GaPRuY (P4/nmm); ML-DFT (r2SCAN); Drude plasma energy (maximum over directions) 5.71 eV
BrF5Ru2 (Pmmn); ML-r²SCAN+rVV10; Drude plasma energy (maximum over directions) 2.85 eV